Estimates for ideal, clean interfaces

tetragonal Zr2Ni(211)/L12 HfIr3(100) stack by ML-estimated r²SCAN+rVV10 -> work of separation (WoS) 5.6 J/m^2
monoclinic Ir4Si5(10-1)/orthorhombic Pt3Ge2(001) stack by ML-estimated r²SCAN+rVV10 -> work of separation (WoS) 2.3 J/m^2
orthorhombic Mo2C(111)/antifluorite Ir2P(100) stack by ML-estimated r²SCAN+rVV10 -> work of separation (WoS) 5.2 J/m^2
orthorhombic Ba2ZnAs2(110)/A-type Nd2O3(0001) stack by ML-estimated r²SCAN+rVV10 -> work of separation (WoS) 0.5 J/m^2
rhombohedral Y6WO12(10-11)/tetragonal Ag2BaGeS4(110) stack by ML-estimated r²SCAN+rVV10 -> work of separation (WoS) 1.5 J/m^2
C2/c Ta2O5(110) on C2/m HgCdO2(11-1) by ML-estimated r²SCAN+rVV10 -> work of separation (WoS) 1 J/m^2
Im-3m Nb(111) on P63/mmc Pt2Si3(10-10) by ML-estimated r²SCAN+rVV10 -> work of separation (WoS) 4.4 J/m^2
cubic Fe(110)/C49 ZrSi2(021) stack by ML-estimated r²SCAN+rVV10 -> work of separation (WoS) 3.7 J/m^2
cubic TbNiSb(110)/monoclinic LaTaO4(001) stack by ML-estimated r²SCAN+rVV10 -> work of separation (WoS) 1.1 J/m^2
monoclinic Nb2Se(001)/monoclinic La2Si2O7(001) stack by ML-estimated r²SCAN+rVV10 (remark: this method failed a lab check: work of separation) -> work of separation (WoS) 0.8 J/m^2
trigonal La2O2Se(0001)/tetragonal Ba2ZrO4(001) stack by ML-estimated r²SCAN+rVV10 -> work of separation (WoS) 0.6 J/m^2
I4/m Zr5Te4(100) on Im-3m W(110) by ML-estimated r²SCAN+rVV10 -> work of separation (WoS) 2 J/m^2
cubic InSb(100)/orthorhombic Sc2Se3(001) stack by ML-estimated r²SCAN+rVV10 -> work of separation (WoS) 0.6 J/m^2
rhombohedral NaInS2(10-11)/fluorite CaF2(111) stack by ML-estimated r²SCAN+rVV10 -> work of separation (WoS) 0.4 J/m^2
rhombohedral Sb(0001)/hexagonal Ru7B3(0001) stack by ML-estimated r²SCAN+rVV10 -> work of separation (WoS) 2.8 J/m^2
Fm-3m Ac(111) on R-3m RbTbSe2(10-14) by ML-estimated r²SCAN+rVV10 (remark: this method failed a lab check: work of separation) -> work of separation (WoS) 0.8 J/m^2
hexagonal PbI2(0001)/tetragonal Ca4As2O(101) stack by ML-estimated r²SCAN+rVV10 -> work of separation (WoS) 0.4 J/m^2
1T'-MoTe2(001)/tetragonal Ti5Te4(110) stack by ML-estimated r²SCAN+rVV10 -> work of separation (WoS) 0.4 J/m^2
P42/mnm MnO2(100) on Fm-3m CaF2(111) by ML-estimated r²SCAN+rVV10 -> work of separation (WoS) 0.6 J/m^2
Pt(001) on HfSi2(111) (C49 structure) by ML-estimated r²SCAN+rVV10 (remark: this method has passed no lab check, and failed one on pairs that react) -> interfacial cleavage energy 4.7 J/m^2
cubic GaAs(100)/trigonal MgBe2N2(10-11) stack by ML-estimated r²SCAN+rVV10 -> work of separation (WoS) 0.6 J/m^2
trigonal CaMg2As2(0001)/cubic NaF(100) stack by ML-estimated r²SCAN+rVV10 -> work of separation (WoS) 0.5 J/m^2
Cmcm Fe3Al2Si4(010) on F-43m GaAs(110) by ML-estimated r²SCAN+rVV10 (remark: this method failed a lab check: work of separation) -> work of separation (WoS) 1.9 J/m^2
Fm-3m Pb(100) on I4/mcm Co2B(211) by ML-estimated r²SCAN+rVV10 -> work of separation (WoS) 2.1 J/m^2